Surrogate-model predictions

Formula, Functional, Work per unit area to separate the interface into two free surfaces [J/m^2]
HfO₂(001) (P4₂/nmc) grown on Rb₂PtCl₆(100) (Fm-3m), ML-predicted r2SCAN+rVV10, 0.23
Ti₃AlN(100) (Pm-3m) grown on NbRh₃(100) (Pm-3m), ML-predicted r2SCAN+rVV10, 4.58